Within ML-r2SCAN meta-GGA, δ-BiB₃O₆ (remark: without LO-TO splitting) is found to have a highest phonon wavenumber at q = 0 (without LO–TO splitting) of 1267 cm-1.